Note: every value here is a machine-learned estimate of the named method's result; none was calculated or measured. Some random noise has been added.

When a single Ca atom replacing Mo adjacent to an extra Nb atom on the monolayer in monolayer MoSe2 is treated with estimated HSE06, the defect binding energy (pair and separate parts all uncharged, positive means bound) is 2.05 eV.
Based on estimated HSE06, the pairwise binding energy for a single Ta atom replacing Al and H on the O sublattice on neighbouring sites in α-Al2O3 (remark: all defects neutral) is estimated at 2.4 eV.
Method: estimated HSE06; property: neutral binding energy (referenced to the two isolated neutral defects, positive if pairing is favoured); structure: a single Na interstitial adjacent to a single Te atom replacing O in Cu2O (Pn-3m); value: about 0.18 eV.
Note on one Bi atom in place of a host Ga atom as a nearest neighbour of vanadium on the Ga sublattice in β-Ga2O3: pair binding strength (energy by which the neutral pair lies below its separate neutral constituents) with estimated HSE06 is 1.5 eV.
Density functional theory with estimated HSE06 puts the binding energy (separated minus paired, all defects neutral) for the Ag interstitial in the first coordination shell of a single Be atom replacing Ce in CeO2 at 4.75 eV.
